# Values estimated by a neural network for real and hypothetical materials (not calculations)

ordered MgTe₀.₁₂₅S₀.₈₇₅ [F-43m, #216] | ML-DFT-r2SCAN | largest longitudinal e: 0.34 C/m²
TiAlB2N2 [C2] | ML-r2SCAN+rVV10 | states at Fermi level: 0.162 per eV per atom